# Properties predicted by machine learning for possibly hypothetical materials

* monoclinic SrGaAlSe₄ [P2₁/m]: ML-DFT (r2SCAN) E_g (r2SCAN, no SOC) 2.3 eV
* trigonal Rb₃Y(AsO₄)₂ [P-3m1]: ML-DFT (r2SCAN) E_g (r2SCAN, no SOC) 4.8 eV
* monoclinic Rb₂SeS₄ [C2/m]: ML-DFT (r2SCAN) E_g (r2SCAN, no SOC) 1.6 eV
* trigonal Rb₂CuAg₂F₆ [P-3]: ML-DFT (r2SCAN) E_g (r2SCAN, no SOC) 1.2 eV
* cubic Fr₄LiY₂CuCl₁₂ [Fm-3m]: ML-DFT (r2SCAN) E_g (r2SCAN, no SOC) 3.3 eV
* orthorhombic C₄H₁₄Cl₁₂O₂ [Pca2₁]: ML-DFT (r2SCAN) E_g (r2SCAN, no SOC) 3.9 eV
* rhombohedral K₆OBr₄ [R-3c]: ML-DFT (r2SCAN) E_g (r2SCAN, no SOC) 2.3 eV
* rhombohedral calcium nitride bromide (Ca₂NBr) [R-3m]: ML-DFT (r2SCAN) E_g (r2SCAN, no SOC) 2.7 eV
* Ag2AlBiSe4 [I-4]: ML-DFT (r2SCAN) E_g (r2SCAN, no SOC) 1.1 eV
* orthorhombic Sr₃ZnAl₄O₁₀ [Pca2₁]: ML-DFT (r2SCAN) E_g (r2SCAN, no SOC) 4.2 eV
* Sr6Sn2Ge [P-62m]: ML-DFT (r2SCAN) E_g (r2SCAN, no SOC) 0.2 eV
* monoclinic Rb₈TiMo₆O₂₄ [C2/m]: ML-DFT (r2SCAN) E_g (r2SCAN, no SOC) 4.1 eV
* Ba2ScGaSe5 [Cmc21]: ML-DFT (r2SCAN) E_g (r2SCAN, no SOC) 1.5 eV
* rhombohedral K₈FI₄Cl₃ [R-3m]: ML-DFT (r2SCAN) E_g (r2SCAN, no SOC) 4.4 eV
* tetragonal Cs₄PoSe [P4/mmm]: ML-DFT (r2SCAN) E_g (r2SCAN, no SOC) 1.9 eV
* tetragonal Ca₃Zn₃Si₆As₄P₈ [I-4]: ML-DFT (r2SCAN) E_g (r2SCAN, no SOC) 1.2 eV
* monoclinic C₁₀H₁₀BrF₆N₂P [P2₁/c]: ML-DFT (r2SCAN) E_g (r2SCAN, no SOC) 3.9 eV
* triclinic C₁₃H₁₆AgClN₂ [P-1]: ML-DFT (r2SCAN) E_g (r2SCAN, no SOC) 3.3 eV
* tetragonal Sm₂Al₄Zn₁₀S₁₉ [P4₂/mbc]: ML-DFT (r2SCAN) (remark: 4f levels left out) E_g (r2SCAN, no SOC) 2.7 eV
* triclinic C₁₃H₁₃NO₆ [P-1]: ML-DFT (r2SCAN) E_g (r2SCAN, no SOC) 2.4 eV
* rhombohedral KNa₃SrBi₂ [R-3m]: ML-DFT (r2SCAN) E_g (r2SCAN, no SOC) 0.6 eV
* monoclinic Ca₂Cd₂Pt₄RhO₁₄ [C2/m]: ML-DFT (r2SCAN) E_g (r2SCAN, no SOC) 0.3 eV
* triclinic C₁₂H₁₆ClN₅O₂S [P-1]: ML-DFT (r2SCAN) E_g (r2SCAN, no SOC) 3.0 eV
* triclinic TlCoS₃ [P-1]: ML-DFT (r2SCAN) E_g (r2SCAN, no SOC) 0.5 eV
* tetragonal Na₂AlAsSe₄ [I-4]: ML-DFT (r2SCAN) E_g (r2SCAN, no SOC) 2.0 eV
* monoclinic Cd₄SbPBr₂ [Pc]: ML-DFT (r2SCAN) E_g (r2SCAN, no SOC) 1.1 eV
* cubic PtSbP [P2₁3]: ML-DFT (r2SCAN) E_g (r2SCAN, no SOC) 0.5 eV
* tetragonal C₆H₄WN₆O₈Zn₂ [I-42m]: ML-DFT (r2SCAN) E_g (r2SCAN, no SOC) 3.5 eV
* orthorhombic Mg₃WN₄ [Pmn2₁]: ML-DFT (r2SCAN) E_g (r2SCAN, no SOC) 4.1 eV
* rhombohedral YBi(BO₃)₂ [R-3]: ML-DFT (r2SCAN) E_g (r2SCAN, no SOC) 4.4 eV
* triclinic C₁₂H₁₂N₂O₃S [P-1]: ML-DFT (r2SCAN) E_g (r2SCAN, no SOC) 2.4 eV
* monoclinic Li₃RbTl₂Br₆ [C2/m]: ML-DFT (r2SCAN) E_g (r2SCAN, no SOC) 3.9 eV